| compound | theory | remark | electron tunneling barrier [eV] |
|---|---|---|---|
| amorphous Si0.7Zr0.3O2/monolayer MoS2 | ML-r2SCAN with hybrid band edges | a learned potential made the glass; this method failed a lab check | 2.6 |
| amorphous Dy0.6Ga0.4O1.5/GaP | ML-r2SCAN with hybrid band edges | a learned potential made the glass; this method failed a lab check; 4f levels left out | 0.7 |
| amorphous Al0.5La0.5O1.29N0.14/GaN | ML-r2SCAN with hybrid band edges | a learned potential made the glass; this method failed a lab check | 1.9 |
| amorphous Hf2Sc2O7/SiGe3 | ML-r2SCAN with hybrid band edges | a learned potential made the glass; this method failed a lab check | 2.4 |
| amorphous Hf0.9Zn0.1O1.63N0.18/Ge | ML-r2SCAN with hybrid band edges | a learned potential made the glass; this method failed a lab check | 2.4 |
| amorphous Ti0.8Zr0.2O2/InAs | ML-r2SCAN with hybrid band edges | a learned potential made the glass; this method failed a lab check | 2.1 |
| amorphous Ga0.8Ti0.2O1.16N0.29/4H-SiC | ML-r2SCAN with hybrid band edges | a learned potential made the glass; this method failed a lab check | -0.5 |
| amorphous Sc0.7Tm0.3O1.5 on GaN | ML-r2SCAN with hybrid band edges | a learned potential made the glass; this method failed a lab check; 4f levels left out | 1.6 |
| amorphous Zr0.9La0.1O1.19N0.51 on monolayer WSe2 | ML-r2SCAN with hybrid band edges | a learned potential made the glass; this method failed a lab check | 1.2 |
| amorphous La0.8Zr0.2O1.16N0.29 on SiGe | ML-r2SCAN with hybrid band edges | a learned potential made the glass; this method failed a lab check | 1.6 |
| amorphous Lu2O3 on monolayer MoS2 | ML-r2SCAN with hybrid band edges | a learned potential made the glass; this method failed a lab check | 3.2 |
| amorphous B0.7Dy0.3O1.5/Si | ML-r2SCAN with hybrid band edges | a learned potential made the glass; this method failed a lab check; 4f levels left out | 2.6 |
| amorphous YO0.91N0.39/GaAs | ML-r2SCAN with hybrid band edges | a learned potential made the glass; this method failed a lab check | 1.1 |
| amorphous Ho0.6Al0.4O1.5/4H-SiC | ML-r2SCAN with hybrid band edges | a learned potential made the glass; this method failed a lab check; 4f levels left out | 0.5 |
| amorphous Er0.5Sc0.5O0.91N0.39/4H-SiC | ML-r2SCAN with hybrid band edges | a learned potential made the glass; this method failed a lab check; 4f levels left out | -0.1 |
| amorphous Sm0.5Nd0.5O0.91N0.39/Si | ML-r2SCAN with hybrid band edges | a learned potential made the glass; this method failed a lab check; 4f levels left out | 0.9 |
| amorphous Zr0.6Si0.4O2/Si | ML-r2SCAN with hybrid band edges | a learned potential made the glass; this method failed a lab check | 1.6 |
| amorphous Be0.5Ti0.5O0.91N0.39/4H-SiC | ML-r2SCAN with hybrid band edges | a learned potential made the glass; this method failed a lab check | -0.5 |
| amorphous Hf0.6Ta0.4O1.6N0.4 on monolayer WSe2 | ML-r2SCAN with hybrid band edges | a learned potential made the glass; this method failed a lab check | 0.6 |
| amorphous Al0.5Ti0.5O1.5N0.17/4H-SiC | ML-r2SCAN with hybrid band edges | a learned potential made the glass; this method failed a lab check | -0.2 |
| amorphous Ta0.7In0.3O2.2 on Ge | ML-r2SCAN with hybrid band edges | a learned potential made the glass; this method failed a lab check | 1.6 |
| amorphous B0.6Ti0.4O1.7/Ge | ML-r2SCAN with hybrid band edges | a learned potential made the glass; this method failed a lab check | 1.9 |
| amorphous Zn0.9La0.1O1.05 on InSb | ML-r2SCAN with hybrid band edges | a learned potential made the glass; this method failed a lab check | 1.0 |
| amorphous B0.9La0.1O1.5 on monolayer MoS2 | ML-r2SCAN with hybrid band edges | a learned potential made the glass; this method failed a lab check | 3.5 |
| amorphous Ta0.9B0.1O2.4/4H-SiC | ML-r2SCAN with hybrid band edges | a learned potential made the glass; this method failed a lab check | 0.4 |
| amorphous BeO/SiGe3 | ML-r2SCAN with hybrid band edges | a learned potential made the glass; this method failed a lab check | 3.9 |
| amorphous Tb0.9Si0.1O1.55 on monolayer WSe2 | ML-r2SCAN with hybrid band edges | a learned potential made the glass; this method failed a lab check; 4f levels left out | 2.7 |
| amorphous Sn0.5Zr0.5O1.45N0.36/Si | ML-r2SCAN with hybrid band edges | a learned potential made the glass; this method failed a lab check | 0.0 |
| amorphous Ti0.8B0.2O1.9 on 4H-SiC | ML-r2SCAN with hybrid band edges | a learned potential made the glass; this method failed a lab check | -0.2 |
| amorphous Ca0.7Nb0.3O1.45/Si | ML-r2SCAN with hybrid band edges | a learned potential made the glass; this method failed a lab check | 1.1 |
| amorphous Ga0.7Ba0.3O0.98N0.25 on Si | ML-r2SCAN with hybrid band edges | a learned potential made the glass; this method failed a lab check | 0.2 |